Approximate values from a learned model for known or invented materials (not simulated directly):

We ran ML-r²SCAN on AuPt₂Zn₃ (P3̄) and found that its imaginary part of the interband dielectric function at 5 eV is 6.1.
We ran ML-r²SCAN on SmZn14Au (Amm2) and found that its imaginary part of the interband dielectric function at 5 eV is 3.6.
We ran ML-r²SCAN on Ca₂Sb₂LuSn₃ (Cm) and found that its imaginary part of the interband dielectric function at 5 eV is 6.9.
When Ru₇Lu₄Ge₆ (Im3̄m) is calculated with ML-r²SCAN, the imaginary part of the interband dielectric function at 5 eV is 10.
When ScRe2Ru (Immm) is calculated with ML-r²SCAN, the imaginary part of the interband dielectric function at 5 eV is 15.
We ran ML-r²SCAN on Zn₅Cu₆Mn (Immm) and found that its imaginary part of the interband dielectric function at 5 eV is 6.2.
When ZnVRu₂ (Fm3̄m) is calculated with ML-r²SCAN, the imaginary part of the interband dielectric function at 5 eV is 8.0.
When ZrFe2Co4 (Immm) is calculated with ML-r²SCAN, the imaginary part of the interband dielectric function at 5 eV is 7.3.
We ran ML-r²SCAN on GaHf₃Ge (Cmcm) and found that its imaginary part of the interband dielectric function at 5 eV is 10.
When InNi₂Zr₂ (Cmmm) is calculated with ML-r²SCAN, the imaginary part of the interband dielectric function at 5 eV is 9.
When Ba₃SrAs₂Pt₆ (I4̄m2) is calculated with ML-r²SCAN, the imaginary part of the interband dielectric function at 5 eV is 6.4.
When Rh₁₅Ni₃Co₄Hf₂ (I4/mmm) is calculated with ML-r²SCAN, the imaginary part of the interband dielectric function at 5 eV is 6.8.
When Au₃In₄Ho₂La₃ (P2₁) is calculated with ML-r²SCAN, the imaginary part of the interband dielectric function at 5 eV is 7.1.
We ran ML-r2SCAN+rVV10 on LaFeBaSb (Cmcm) and found that its imaginary part of the interband dielectric function at 5 eV is 6.9.
When Re₄ThGe₂ (P4₂/mnm) is calculated with ML-r²SCAN, the imaginary part of the interband dielectric function at 5 eV is 14.
When Rh₅Cr₄V₄ (R3m) is calculated with ML-r²SCAN, the imaginary part of the interband dielectric function at 5 eV is 10.